Machine-learning estimates, not calculations

Q: What does surrogate r2SCAN+rVV10 give for I4/mmm In(001)/Fm-3m Mg2Si(110) (remark: this method failed a lab check: work of separation)?
A: The work of separation is 1.04 J/m².

Task: estimate the surrogate r2SCAN+rVV10 result for Fm-3m YH2(110) on R-3c NaNO3(10-11) (remark: this method failed a lab check: work of separation).
Answer: work of separation 1.24 J/m²

Task: estimate the surrogate r2SCAN+rVV10 result for Pm-3m PrMg(100) on Fm-3m YB12(110).
Answer: work of separation 3.53 J/m²

Q: What does surrogate r2SCAN+rVV10 give for P4/mmm NbIr(110)/Ibam SiS2(110) (remark: this method failed a lab check: work of separation)?
A: The work of separation is 1.23 J/m².

Task: estimate the surrogate r2SCAN+rVV10 result for Cmcm ZrSi2(001)/Pnma PtGe(011).
Answer: work of separation 1.96 J/m²

Task: estimate the surrogate r2SCAN+rVV10 result for Pm-3m TbHg(100)/P6_3/mmc NiSb(10-10).
Answer: work of separation 2.68 J/m²

Q: What does surrogate r2SCAN+rVV10 give for P6/mmm YSi2(10-10)/I4_1/amd ScPO4(110) (remark: this method failed a lab check: work of separation)?
A: The work of separation is 0.34 J/m².

Task: estimate the surrogate r2SCAN+rVV10 result for Fm-3m Au(111)/F-43m YPtSb(110) (remark: this method failed a lab check: work of separation).
Answer: work of separation 2.1 J/m²

Task: estimate the surrogate r2SCAN+rVV10 result for R-3c AlF3(10-14)/Fm-3m NaH(100).
Answer: work of separation 0.46 J/m²

Q: What does surrogate r2SCAN+rVV10 give for Fd-3m ZrW2(100)/P2_1/c Sr2B2O5(001) (remark: this method failed a lab check: work of separation)?
A: The work of separation is 1.6 J/m².

Q: What does surrogate r2SCAN+rVV10 give for P6_322 Ni3N(0001)/P4/nmm LaCuOSe(100) (remark: this method failed a lab check: work of separation)?
A: The work of separation is 1.83 J/m².

Task: estimate the surrogate r2SCAN+rVV10 result for Fm-3m NiO(100)/Fm-3m GeTe(100).
Answer: work of separation 0.76 J/m²

Task: estimate the surrogate r2SCAN+rVV10 result for I4/mcm Ir3Si(001)/R-3c LaAlO3(01-12) (remark: this method failed a lab check: work of separation).
Answer: work of separation 1.77 J/m²

Task: estimate the surrogate r2SCAN+rVV10 result for Fm-3m HfC(100)/P6_3/mmc AuSn(10-10).
Answer: work of separation 1.15 J/m²

Task: estimate the surrogate r2SCAN+rVV10 result for P6/mmm LaZn5(10-10)/P6_422 TaSi2(0001).
Answer: work of separation 3.07 J/m²

Task: estimate the surrogate r2SCAN+rVV10 result for C2/m TiO(201) on Fm-3m CaSe(100) (remark: this method failed a lab check: work of separation).
Answer: work of separation 0.95 J/m²